# Predictions of a model fitted to DFT for known or invented materials (not calculations)

Q: What does ML-r2SCAN with HSE06 band edges give for a Lu_Zn center in Ba3LuNbZn2Si3N10 [No. 4] (at the allowed chemical potentials that minimize its formation energy) (remark: further charges may be stable)?
A: The formation energy with Fermi level in mid gap is 0.83 eV.

Q: What does ML-r2SCAN with HSE06 band edges give for a V_Er center in Er2Ti2O5S2 [No. 139] (at the allowed chemical potentials that minimize its formation energy) (remark: further charges may be stable)?
A: The formation energy with Fermi level in mid gap is 2.35 eV.

Q: What does ML-r2SCAN with HSE06 band edges give for a Ho_Sr center in Sr2Al2O5 [No. 46] (at the allowed chemical potentials that minimize its formation energy) (remark: further charges may be stable)?
A: The formation energy with Fermi level in mid gap is -0.62 eV.

Task: estimate the ML-r2SCAN with HSE06 band edges result for C on P's site in SrCa4P8 [C2/m] (in the growth that favours it most) (remark: further charges may be stable).
Answer: formation energy with Fermi level in mid gap 2.94 eV

Q: What does ML-r2SCAN with HSE06 band edges give for a Hf_Nb center in Li4TaNb3O12 [No. 146] (at the allowed chemical potentials that minimize its formation energy) (remark: further charges may be stable)?
A: The formation energy with Fermi level in mid gap is -0.26 eV.

Q: What does ML-r2SCAN with HSE06 band edges give for a Mg_Al center in AgAlSe2 [No. 122] (at the allowed chemical potentials that minimize its formation energy) (remark: further charges may be stable)?
A: The formation energy with Fermi level in mid gap is 0.19 eV.

Q: What does ML-r2SCAN with HSE06 band edges give for a Cl_O center in Ba7Zr(BO3)6 [No. 148] (at the allowed chemical potentials that minimize its formation energy) (remark: further charges may be stable)?
A: The formation energy with Fermi level in mid gap is 1.52 eV.

Q: What does ML-r2SCAN+rVV10 with HSE06 band edges give for a H_i center in P2O5 [No. 62] (at the allowed chemical potentials that minimize its formation energy) (remark: further charges may be stable)?
A: The formation energy with Fermi level in mid gap is 1.30 eV.

Task: estimate the ML-r2SCAN with HSE06 band edges result for an In_Ga center in GaInP2 [No. 160] (at the allowed chemical potentials that minimize its formation energy) (remark: further charges may be stable).
Answer: formation energy with Fermi level in mid gap -0.07 eV

Q: What does ML-r2SCAN+rVV10 with HSE06 band edges give for a V_Se center in Na2Rh2GeSe6 [No. 12] (at the allowed chemical potentials that minimize its formation energy) (remark: further charges may be stable)?
A: The formation energy with Fermi level in mid gap is 1.76 eV.

Task: estimate the ML-r2SCAN+rVV10 with HSE06 band edges result for a Fe_Al center in Al4Sb3As [No. 215] (at the allowed chemical potentials that minimize its formation energy) (remark: further charges may be stable).
Answer: formation energy with Fermi level in mid gap 1.63 eV

Q: What does ML-r2SCAN with HSE06 band edges give for a N_O center in hexagonal YInO3 [No. 185] (at the allowed chemical potentials that minimize its formation energy) (remark: further charges may be stable)?
A: The formation energy with Fermi level in mid gap is 2.84 eV.